At the ML-r2SCAN meta-GGA level, the LaOs/HfO2 interface (remark: a learned potential made the glass) shows an unrelaxed Wad of 2.70 J/m².

According to ML-r2SCAN meta-GGA, the CoPb/ZrO2 interface, with 2 O/nm² at the interface (remark: a learned potential made the glass) has an unrelaxed Wad of 0.99 J/m².

According to ML-r2SCAN meta-GGA, the In3Cr/ZrO2 interface (remark: a learned potential made the glass) has an unrelaxed Wad of 0.62 J/m².

According to ML-r2SCAN meta-GGA, the Rh3Zn/HfO2 interface (remark: a learned potential made the glass) has an unrelaxed Wad of 1.60 J/m².

At the ML-r2SCAN meta-GGA level, Pt3Sb on amorphous ZrO2 (remark: a learned potential made the glass) shows an unrelaxed Wad of 0.61 J/m².

According to ML-r2SCAN meta-GGA, Ti3Re on amorphous HfO2 with 4.5 O/nm² between them (remark: a learned potential made the glass) has an unrelaxed Wad of 3.88 J/m².

At the ML-r2SCAN meta-GGA level, the largely disordered Sn3Os/ZrO2 interface, with 4.5 O/nm² at the interface (remark: a learned potential made the glass) shows an unrelaxed Wad of 2.07 J/m².

At the ML-r2SCAN meta-GGA level, the Pd3Zr/SiO2 interface (remark: a learned potential made the glass) shows an unrelaxed Wad of 0.74 J/m².

According to ML-r2SCAN meta-GGA, the crystalline MnCd/ZrO2 interface (remark: a learned potential made the glass) has an unrelaxed Wad of 1.02 J/m².

According to ML-r2SCAN meta-GGA, crystalline TiW on amorphous HfSiO4 (remark: a learned potential made the glass) has an unrelaxed Wad of 2.83 J/m².

According to ML-r2SCAN meta-GGA, the crystalline Ru3Ti/Al2O3 interface, with 2 O/nm² at the interface (remark: a learned potential made the glass) has an unrelaxed Wad of 2.53 J/m².

At the ML-r2SCAN meta-GGA level, the Pb3Y/ZrO2 interface (remark: a learned potential made the glass) shows an unrelaxed Wad of 1.54 J/m².